Machine-learning estimates, not calculations

YPo(100) with an YPt3(110) overlayer was studied in surrogate r²SCAN+rVV10, where its separation work equals 2.89 J m-2.
CoPt(001) with a Nb4N5(001) overlayer was studied in surrogate r²SCAN+rVV10, where its separation work equals 2.73 J m-2.
NiMnSb(111) with a Mg(0001) overlayer was studied in surrogate r²SCAN+rVV10, where its separation work equals 1.98 J m-2.
Within surrogate r²SCAN+rVV10, BaNbO3(100) with a Mo2N(100) overlayer is found to have a separation work of 3.4 J m-2.
Ir(110) with a FePt(101) overlayer was studied in surrogate r²SCAN+rVV10, where its separation work equals 4.34 J m-2.
Within surrogate r²SCAN+rVV10, Pm-3m PrCd(100) on I4/mcm CuAl2(211) is found to have a separation work of 2.45 J m-2.
Within surrogate r²SCAN+rVV10, RbHoSe2(10-11) with a Ba3As14(010) overlayer is found to have a separation work of 0.49 J m-2.
Within surrogate r²SCAN+rVV10, R-3m NiCl2(0001) on Fm-3m CaF2(110) is found to have a separation work of 0.24 J m-2.
Within surrogate r²SCAN+rVV10, Pt3Sn(111) on top of NbC(001) (remark: this method has passed no lab check, and failed one on pairs that react) is found to have an ideal work of separation (W_sep) of 2.22 J m-2.
Within surrogate r²SCAN+rVV10, CuInS2(110) with a MnAs(10-10) overlayer (remark: this method failed a lab check: work of separation) is found to have a separation work of 1.2 J m-2.
MgPdF6(0001) with a PtCoO2(0001) overlayer was studied in surrogate r²SCAN+rVV10 (remark: this method failed a lab check: work of separation), where its separation work equals 4.17 J m-2.
R-3m NaHF2(01-12) on I4/mmm Rb2HgO2(001) was studied in surrogate r²SCAN+rVV10, where its separation work equals 0.19 J m-2.
Within surrogate r²SCAN+rVV10, NaI(100) with an YPtSb(110) overlayer is found to have a separation work of 0.48 J m-2.
Au(111) with a tetragonal MoO2(001) overlayer was studied in surrogate r²SCAN+rVV10, where its separation work equals 1.4 J m-2.
Within surrogate r²SCAN+rVV10, Be(0001) on top of Sc-terminated ScB2(11−21) (remark: this method has passed no lab check, and failed one on pairs that react) is found to have an ideal work of separation (W_sep) of 1.9 J m-2.
Within surrogate r²SCAN+rVV10, Fm-3m Ba2MgWO6(100) on P-4m2 AlGaAs2(001) [zincblende (100)] is found to have a separation work of 1.49 J m-2.
Within surrogate r²SCAN+rVV10, Pm-3m TmAu(110) on R-3m KDyS2(10-14) (remark: this method failed a lab check: work of separation) is found to have a separation work of 1.25 J m-2.
RbTmO2(0001) with a Pt2Si(100) overlayer was studied in surrogate r²SCAN+rVV10 (remark: this method failed a lab check: work of separation), where its separation work equals 0.49 J m-2.
Within surrogate r²SCAN+rVV10, Ba2PbO4(110) with an YSe(100) overlayer (remark: this method failed a lab check: work of separation) is found to have a separation work of 2.34 J m-2.
Ni(001) on top of brookite-structured TiO2(001) was studied in surrogate r²SCAN+rVV10 (remark: this method failed a lab check: a work of adhesion's change between two substrates), where its ideal work of separation (W_sep) equals 1.84 J m-2.
Within surrogate r²SCAN+rVV10, I4/m Nb5Se4(110) on P42/mnm MoO2(001) is found to have a separation work of 1.49 J m-2.
Within surrogate r²SCAN+rVV10, P63/mcm Ti5Si3(10-10) on Fd-3m Ca2Nb2O7(110) (remark: this method failed a lab check: work of separation) is found to have a separation work of 2.12 J m-2.
Within surrogate r²SCAN+rVV10, I4/m Zr5Te4(100) on Fm-3m ZrB12(110) is found to have a separation work of 1.83 J m-2.
SrIn2P2(0001) with a fcc Co(111) overlayer was studied in surrogate r²SCAN+rVV10 (remark: this method failed a lab check: work of separation), where its separation work equals 2.17 J m-2.
Im-3m W(110) on P4/mmm MnPd(110) was studied in surrogate r²SCAN+rVV10, where its separation work equals 4.19 J m-2.
Fm-3m Ag(100) on Pbcn V2C(010) was studied in surrogate r²SCAN+rVV10, where its separation work equals 2.5 J m-2.
Within surrogate r²SCAN+rVV10, CaCd2P2(0001) with a CdCl2(0001) overlayer is found to have a separation work of 0.33 J m-2.
Within surrogate r²SCAN+rVV10, Al(100) with a Nb5Si3(100) overlayer is found to have a separation work of 3.55 J m-2.
BaSe(100) with a WC(10-10) overlayer was studied in surrogate r²SCAN+rVV10 (remark: this method failed a lab check: work of separation), where its separation work equals 0.81 J m-2.
Within surrogate r²SCAN+rVV10, CaGeN2(110) with a PtSi(100) overlayer (remark: this method failed a lab check: work of separation) is found to have a separation work of 2.56 J m-2.
HoMg(110) with a Nb4AlC3(0001) overlayer was studied in surrogate r²SCAN+rVV10, where its separation work equals 3.02 J m-2.
CsAgO(101) with a HfTe5(021) overlayer was studied in surrogate r²SCAN+rVV10 (remark: this method failed a lab check: work of separation), where its separation work equals 0.39 J m-2.